Estimated by a model fitted to DFT

compound; space group; system; theory; result
3C-SiC; -; B-on-C substitution and the Be_C substitutional defect on neighbouring sites; surrogate HSE06; pair binding energy for a Fermi level at the conduction band's bottom -0.88 eV
silicon; -; nearest-neighbor pair of interstitial Ni and a missing Si atom; ML-HSE06; binding energy when E_F lies at the valence band's top 1.2 eV
romarchite (SnO); -; nearest-neighbor pair of substitutional Cd on the Sn sublattice and substitutional Al on the Sn sublattice; ML-predicted HSE06; binding energy (Fermi level at the conduction band's bottom) 0.04 eV
theta-Al2O3; -; P on Al's site next to interstitial H; ML-predicted HSE06; pair binding energy at total charge -3 0.08 eV
HfZrO4; Pc; Ta_Hf-Ti_Hf complex, an ordered alloy; estimated HSE06; reaction energy gain for Ta_Hf(+1) + Ti_Hf(-1) → Ta_Hf–Ti_Hf(0) 0.28 eV
beta-Ga2O3; -; Ta_Ga-Ga_i pair; ML-HSE06; binding energy (positive if they attract) (Ta_Ga(+1) + Ga_i(+2) → Ta_Ga–Ga_i(+3)) 0.37 eV
wurtzite AlN; -; Sc on Al's site next to Se on N's site; ML-predicted HSE06; fixed-charge binding energy (q = 0) 0.44 eV
hafnon, HfSiO4; -; substitutional bromine on the oxygen sublattice next to a nitrogen interstitial; estimated HSE06; neutral-state association energy 3.79 eV
bulk 2H-WS2; -; Re-on-W substitution immediately neighbouring a single Se atom replacing S; ML-HSE06; binding energy (positive if they attract) (between neutral defects) -0.06 eV
diamond; -; complex of substitutional Cd on the C sublattice and S in place of one C atom; estimated HSE06; complex binding energy for total charge +1 3.9 eV
wurtzite ZnO; -; N atom at an interstitial site beside Cu on the Zn site; estimated HSE06; binding energy (attraction positive) for Cu_Zn(0) + N_i(0) → Cu_Zn–N_i(0) 0.64 eV
alpha-quartz SiO2; P3221; complex of carbon in place of one oxygen atom and a C_i interstitial; ML-predicted HSE06; binding energy at E_F = the conduction band's bottom -1.51 eV